# Approximate values from a learned model for known or invented materials (not calculations)

## CoCu4Te4 (C2, #5)
ML-r2SCAN meta-GGA results
intensity reflection coefficient at 650 nm: 41 %